Machine-learning estimates, not calculations

According to ML-predicted r2SCAN+rVV10, P6222 NbSi2(10-10) on Fm-3m NaF(100) (remark: this method failed a lab check: work of separation) has an interfacial work of separation of 0.87 J m-2.

According to ML-predicted r2SCAN+rVV10, a Sr(111) coating on baddeleyite-structured ZrO2(−111) (remark: this method failed a lab check: a work of adhesion's change between two substrates) has an interfacial work of separation of 1.01 J m-2.

According to ML-predicted r2SCAN+rVV10, Sb(0001) on Ti2N(110) (anti-rutile structure) (remark: this method has passed no lab check, and failed one on pairs that react) has an interfacial work of separation of 2.28 J m-2.

At the ML-predicted r2SCAN+rVV10 level, a CoAl(110) coating on YVO4(110) (remark: this method failed a lab check: a work of adhesion's change between two substrates) shows an interfacial work of separation of 1.17 J m-2.